Machine-learning estimates, not calculations

formula; theory; remark; work of separation [J/m²]
orthorhombic TaNi3(001) on top of cubic Mo(110); surrogate r2SCAN+rVV10; -; 4.9
cubic VIr3(100) on top of orthorhombic CdP2(100); surrogate r2SCAN+rVV10; this method failed a lab check: work of separation; 2.99
cubic LaRu2(110) on top of rhombohedral Sb(0001); surrogate r2SCAN+rVV10; -; 2.19
cubic MgAl2O4(111) on top of trigonal MgAl2C2(0001); surrogate r2SCAN+rVV10; -; 2.02
rhombohedral Bi(01-12) on top of trigonal HfTe2(0001); surrogate r2SCAN+rVV10; -; 0.29
cubic ZrRu(100) on top of cubic CdTe(100); surrogate r2SCAN+rVV10; this method failed a lab check: work of separation; 2.6
cubic Mo3Ge(100) on top of orthorhombic ScAlO3(100); surrogate r2SCAN+rVV10; this method failed a lab check: work of separation; 1.87
P4/mbm Mo3B2(201) on I4/mmm Pr2O2Te(103); surrogate r2SCAN+rVV10; this method failed a lab check: work of separation; 1.73
orthorhombic BaTiO3(100) on top of hexagonal MgMoN2(10-12); surrogate r2SCAN+rVV10; -; 1.94
interface between W(110) and N-terminated Ta2N(11−21) (ε-Fe2N structure); surrogate r2SCAN+rVV10; this method has passed no lab check, and failed one on pairs that react; 3.93
Pd(001) on TiO2(001) (brookite structure); surrogate r2SCAN+rVV10; this method failed a lab check: a work of adhesion's change between two substrates; 1.22
Fm-3m Ni(111) on Pbam PbZrO3(100); surrogate r2SCAN+rVV10; this method failed a lab check: work of separation; 1.01